These calculated values have been blurred a little, so none is exact

{"compound": "diamond cubic Si", "space_group": "Fd-3m", "system": "nearest-neighbour pair of the Sb_Si substitutional defect and the P-on-Si substitution", "method": "approximate HSE06", "reaction energy gain for P_Si(+1) + Sb_Si(+1) + e⁻ → P_Si–Sb_Si(+1) [eV]": 0.17}
{"compound": "diamond", "system": "complex of a germanium atom occupying a carbon site and an O_C substitution", "method": "approximate HSE06", "binding energy with pair and constituents neutral [eV]": 2.27}
{"compound": "m-HfO2", "system": "Ti on Hf's site next to Zr on Hf's site", "method": "approximate HSE06", "energy gain upon Ti_Hf(+1) + Zr_Hf(0) → Ti_Hf–Zr_Hf(+1) [eV]": -0.32}
{"compound": "C-type Sc2O3", "system": "N on O's site next to Zr on Sc's site", "method": "approximate HSE06", "binding energy for all-neutral constituents [eV]": 3.68}
{"compound": "diamond-cubic Ge", "space_group": "Fd-3m", "system": "Al on Ge's site next to a vacancy of Ge", "method": "approximate HSE06", "remark": "Al_Ge–v_Ge(-2) may not be converged", "binding energy, neutral complex from neutral partners [eV]": 0.34}
{"compound": "θ-Al2O3", "system": "first-neighbour pair formed by an empty Al lattice site and one F atom in place of a host O atom", "method": "approximate HSE06", "remark": "v_Al(-3) may not be converged", "binding energy when E_F lies at mid-gap [eV]": 2.78}
{"compound": "α-quartz SiO2", "space_group": "P3221", "system": "1NN complex of the Sn-on-Si substitution with a vacant Si site", "method": "approximate HSE06", "remark": "Sn_Si–v_Si(-4) may not be converged; Sn_Si–v_Si can rearrange into a lower defect; v_Si(-4) may not be converged", "energy gain upon Sn_Si(0) + v_Si(-4) → Sn_Si–v_Si(-4) [eV]": 1.62}
{"compound": "hexagonal La2O3", "system": "nearest-neighbor pair of a Zr atom occupying a La site and Si in place of one La atom", "method": "approximate HSE06", "remark": "the host may rearrange around Si_La–Zr_La(-2)", "binding energy (positive if they attract) (Fermi level at the conduction band's bottom) [eV]": 0.74}